# ML estimates (not simulated directly)

- orthorhombic Cs$_{2}$LiAgSe$_{2}$ (space group Ibam): ML-r²SCAN shifted to the HSE06 gap absorption coefficient at 589 nm from direct transitions 0.0 per μm
- Li4PdGeS6 (space group C2): ML-r²SCAN shifted to the HSE06 gap absorption coefficient at 589 nm from direct transitions 2.8 per μm
- monoclinic NiP$_{2}$O$_{6}$ (space group C2/c): ML-r²SCAN shifted to the HSE06 gap absorption coefficient at 589 nm from direct transitions 0.0 per μm
- triclinic C$_{22}$H$_{22}$CoN$_{8}$O$_{6}$S$_{2}$ (space group P$\bar{1}$): ML-r²SCAN+rVV10 shifted to the HSE06 gap absorption coefficient at 589 nm from direct transitions 0.0 per μm
- monoclinic C$_{12}$H$_{10}$N$_{2}$O$_{5}$Zn (space group Cc): ML-r²SCAN+rVV10 shifted to the HSE06 gap absorption coefficient at 589 nm from direct transitions 0.0 per μm
- orthorhombic AcRbSiS₄ (space group #19): ML-r²SCAN+rVV10 shifted to the HSE06 gap absorption coefficient at 589 nm from direct transitions 0.0 per μm
- cubic Li$_{3}$Ag$_{3}$As$_{2}$S$_{8}$ (space group P$\bar{4}$3n): ML-r²SCAN shifted to the HSE06 gap absorption coefficient at 589 nm from direct transitions 0.0 per μm
- orthorhombic TlTeSe$_{2}$Br (space group Pmmn): ML-r²SCAN+rVV10 shifted to the HSE06 gap absorption coefficient at 589 nm from direct transitions 18.3 per μm
- monoclinic LiGe$_{2}$VS$_{6}$ (space group P2$_{1}$/c): ML-r²SCAN+U shifted to the HSE06 gap absorption coefficient at 589 nm from direct transitions 0.1 per μm
- hexagonal LiCaSb (space group P6$_{3}$/mmc): ML-r²SCAN+rVV10 shifted to the HSE06 gap absorption coefficient at 589 nm from direct transitions 1.1 per μm
- monoclinic Cs$_{2}$SiSeTe$_{2}$ (space group C2/m): ML-r²SCAN+rVV10 shifted to the HSE06 gap absorption coefficient at 589 nm from direct transitions 0.0 per μm
- hexagonal SrPdTe (space group P6$_{3}$/mmc): ML-r²SCAN+rVV10 shifted to the HSE06 gap absorption coefficient at 589 nm from direct transitions 10.3 per μm
- BaHf(AsO4)2 (space group C2/m): ML-r²SCAN shifted to the HSE06 gap absorption coefficient at 589 nm from direct transitions 0.0 per μm
- orthorhombic NaBe$_{2}$PH$_{2}$ (space group Cmcm): ML-r²SCAN shifted to the HSE06 gap absorption coefficient at 589 nm from direct transitions 0.0 per μm
- TlSrTeCl (space group R3m): ML-r²SCAN shifted to the HSE06 gap + SOC absorption coefficient at 589 nm from direct transitions 0.0 per μm
- monoclinic CsRbCdCl$_{4}$ (space group P2$_{1}$/m): ML-r²SCAN+rVV10 shifted to the HSE06 gap absorption coefficient at 589 nm from direct transitions 0.0 per μm